Surrogate-model predictions:

ML-DFT-r2SCAN run on amorphous Si36H20N36O8 at 2.617 g/cm³ (remark: a learned potential made the glass) finished: ε_s = 7.01